# Neural-network predictions

When the (0 0 1) tetragonal SrY₂Rh₃ surface (space group P4/mmm, No. 123) is calculated with ML-RPBE, the DFT-RPBE adsorption energy E_ads of H is -0.50 eV.